Machine-learning estimates, not calculations

Within estimated r2SCAN+rVV10, an ErAuSn(110)/LiI(110) junction is found to have a work of separation per unit area of 0.74 J/m². Cmcm ScSi(010) on Pm-3m Ba3SnO(111) was studied in estimated r2SCAN+rVV10, where its work of separation per unit area equals 1.39 J/m². Within estimated r2SCAN+rVV10, a MoSe$_2$(0001)/MgCO$_3$(10$\bar{1}$4) junction is found to have a work of separation per unit area of 0.29 J/m². Within estimated r2SCAN+rVV10, P-3m1 Pr2O2S(01-11) on Pnnm OsP2(001) is found to have a work of separation per unit area of 1.24 J/m². Within estimated r2SCAN+rVV10, a BaMoO$_4$(101)/SrAu$_2$O$_4$(112) junction is found to have a work of separation per unit area of 0.56 J/m². an AuZn(110)/Be(0001) junction was studied in estimated r2SCAN+rVV10, where its work of separation per unit area equals 2.33 J/m². Within estimated r2SCAN+rVV10, P4/mbm V3B2(110) on Pm-3m Ti3AlC(100) is found to have a work of separation per unit area of 4.93 J/m². Within estimated r2SCAN+rVV10, the CaWO$_4$(001) (scheelite type)/Cd(0001) interface (remark: this method failed a lab check: a work of adhesion's change between two substrates) is found to have an interface separation energy of 0.36 J/m². an YB$_6$(110)/Pt$_3$Si(10$\bar{1}$) junction was studied in estimated r2SCAN+rVV10, where its work of separation per unit area equals 3.26 J/m². a TaRu(111)/Pd$_3$S(111) junction was studied in estimated r2SCAN+rVV10, where its work of separation per unit area equals 4.57 J/m². Within estimated r2SCAN+rVV10, an YPtSb(110)/RbPrSe$_2$(10$\bar{1}$4) junction is found to have a work of separation per unit area of 0.81 J/m². the CaMoO$_4$(001) (scheelite type)/Ir(001) interface was studied in estimated r2SCAN+rVV10 (remark: this method failed a lab check: a work of adhesion's change between two substrates), where its interface separation energy equals 1.18 J/m². Within estimated r2SCAN+rVV10, the BaO-terminated BaSnO$_3$(001) (cubic perovskite type)/Mg(0001) interface (remark: this method failed a lab check: a work of adhesion's change between two substrates) is found to have an interface separation energy of 0.69 J/m². Within estimated r2SCAN+rVV10, a Ti$_2$GaC(0001)/cubic CuI(100) junction (remark: this method failed a lab check: work of separation) is found to have a work of separation per unit area of 2.22 J/m². Within estimated r2SCAN+rVV10, a HfIr$_3$(111)/NbPd$_3$(001) junction is found to have a work of separation per unit area of 5.48 J/m². Within estimated r2SCAN+rVV10, P2/c ScTaO4(010) on R-3c LaAlO3(0001) is found to have a work of separation per unit area of 1.72 J/m². a Mg(10$\bar{1}$0)/SnO$_2$(110) junction was studied in estimated r2SCAN+rVV10 (remark: this method failed a lab check: work of separation), where its work of separation per unit area equals 2.27 J/m². Within estimated r2SCAN+rVV10, a Bi(01$\bar{1}$2)/Cs$_2$P$_3$(001) junction (remark: this method failed a lab check: work of separation) is found to have a work of separation per unit area of 0.25 J/m². a LaMg$_3$(110)/CdSnAs$_2$(110) junction was studied in estimated r2SCAN+rVV10 (remark: this method failed a lab check: work of separation), where its work of separation per unit area equals 1.69 J/m². a WTe$_2$(001)/ZrGeO$_4$(112) junction was studied in estimated r2SCAN+rVV10 (remark: this method failed a lab check: work of separation), where its work of separation per unit area equals 0.46 J/m². a MoSi$_2$(110)/W$_2$B(001) junction was studied in estimated r2SCAN+rVV10, where its work of separation per unit area equals 5.22 J/m². Within estimated r2SCAN+rVV10, the ZrO$_2$($\bar{1}$11) (baddeleyite structure)/Zr(0001) interface (remark: this method failed a lab check: a work of adhesion's change between two substrates) is found to have an interface separation energy of 2.38 J/m². a Zr$_5$Al$_3$C(0001)/Re(0001) junction was studied in estimated r2SCAN+rVV10, where its work of separation per unit area equals 4.41 J/m². Within estimated r2SCAN+rVV10, an InTe(100)/Hf(10$\bar{1}$0) junction is found to have a work of separation per unit area of 2.26 J/m².